According to ML-r2SCAN+U, Ba₂InMoO₆ (space group P2₁/c, #14) has a conduction-band effective mass of 3.2 m₀.
According to ML-DD-RSH-CAM, a vacant Sb site (Va(Sb)) in ScSbS₃ (space group Pnma, #62) (remark: further charges may be stable) has a (0/-) CTL above the VBM of 0.55 eV.
At the ML-r2SCAN+rVV10 level, K₃ErCl₆ (space group P2₁/c, #14) shows an effective mass (holes) of 11.5 m₀.
At the ML-HSE06 level, NaBiTeS (space group P4/nmm) shows a predicted band gap of 1.27 eV.
According to ML-r2SCAN+rVV10 with HSE06 band edges, cubic RbF(100) on a rhombohedral ZnSnF₆(011̄2) substrate has a valence band offset ΔEv (positive if lower in ZnSnF₆) of 4.19 eV.
According to ML-HSE06, Rb3Cr2Cl7 (space group I4/mmm) has a predicted band gap of 0.00 eV.
According to ML-r2SCAN, ordered BeCd₀.₅Hg₀.₅S₂ (space group C2/m, #12) has a ΔEf of -0.78 eV per atom.
At the ML-r2SCAN level, LaVO₄ (space group I4₁/amd, #141) shows a static k value of 11.9.
At the ML-HSE06 level, non-crystalline Te₀.₄₁Ge₀.₂₇Se₀.₂₂Si₀.₁ (remark: a learned potential made the glass) shows a predicted Eg (without band tails) of 1.57 eV.
At the ML-r2SCAN level, Dy2O2S (space group P3m1) (temperature: 300) shows a direction-averaged phonon thermal conductivity of the isotopically pure crystal at 300 K from the Boltzmann transport equation with r2SCAN of 15.3 W/(m·K).
According to ML-r2SCAN, amorphous Te5S95 (remark: a learned potential made the glass) has a static dielectric constant of 5.38.
At the ML-r2SCAN with HSE06 band edges level, the Pd₂B/H-terminated diamond(111) contact (remark: this method failed a lab check) shows an n-type Schottky barrier height of 4.66 eV.
According to ML-r2SCAN, Ti₂Pd₃Au₂ (space group C2/m, #12) has a ΔEf of -0.54 eV per atom.
At the ML-r2SCAN+rVV10 level, a (100) slab of RbBiSiS₄ (space group P2₁/c, #14) (from the bulk band edges) shows a valence band maximum below the vacuum level of 5.47 eV.
At the ML-r2SCAN+rVV10 level, ordered Cs₁.₅K₀.₅TlCl₃ (space group C2/m, #12) shows an effective mass (holes) of 6.2 m₀.
According to ML-r2SCAN, Ca10AlTi8NbSi10Se50 (space group P-1) has a conduction-band effective mass of 3.7 m₀.
At the ML-r2SCAN with HSE06 band edges level, interstitial Co in BeO (space group P63mc) (in the growth that favours it most) (remark: further charges may be stable) shows a formation energy (EF = Eg/2) of 7.37 eV.
At the ML-r2SCAN+rVV10 level, non-crystalline Lu₀.₈₅Hf₀.₁₅Ox (remark: a learned potential made the glass) shows an E-modulus of 125 GPa.
According to ML-r2SCAN, amorphous S60Y34Ti6 oxide (remark: a learned potential made the glass) has a predicted electronic gap counting tail states of 3.27 eV.
According to ML-r2SCAN+rVV10 with HSE06 band edges, the ZrSiSe/monolayer HfS₂ junction (remark: this method failed a lab check) has an n-type Schottky barrier height of 0.29 eV.
At the ML-r2SCAN+rVV10 with HSE06 band edges level, the Al(111)/LaScO₃(001) (orthorhombic perovskite structure) interface shows an n-type Schottky barrier height of 1.71 eV.
According to ML-r2SCAN, Ti2Pd2Sn (space group P4/mbm) has a bulk modulus of 147 GPa.
At the ML-r2SCAN level, a (101̄1) slab of Zr₃Ni₆Sn₄Ge₂ (space group R3, #146) shows a work function Φ of 4.33 eV.
According to ML-r2SCAN, RuAgSn₄ (space group I4/mcm, #140) has a bulk modulus of 93 GPa.